These calculated values have been blurred a little, so none is exact.

Within the approximate PBE0 approximation, the transition level ε(+/0) measured from the VBM for the H$_{\mathrm{i}}$–V$_{\mathrm{Hf}}$ complex in HfO$_2$ (#29) (remark: the host may rearrange around v_Hf–H_i(+1); the host may rearrange around v_Hf–H_i(0)) takes the value about 2.0 eV.
The approximate HSE06 data give the transition level ε(+/0) measured from the VBM for F on O's site next to N on O's site in alpha-quartz GeO2 (P3121) (remark: F_O–N_O(+1) has rearranged away from the named sites; F_O–N_O(0) has rearranged away from the named sites) as about 1.54 eV.
According to approximate r²SCAN, the transition level ε(0/2−) measured from the VBM for Ga on Si's site next to P on Si's site in alpha-quartz SiO2 (P3221) (remark: the host may rearrange around Ga_Si–P_Si(-2)) equals 6.19 eV.
Approximate HSE06 predicts the transition level ε(+/0) measured from the VBM for La on Hf's site next to N on O's site in monoclinic HfO2 (P21/c) (remark: La_Hf–N_O(+1) has rearranged away from the named sites; the host may rearrange around La_Hf–N_O(+1); La_Hf–N_O(0) has rearranged away from the named sites; the host may rearrange around La_Hf–N_O(0)) to be 2.23 eV.
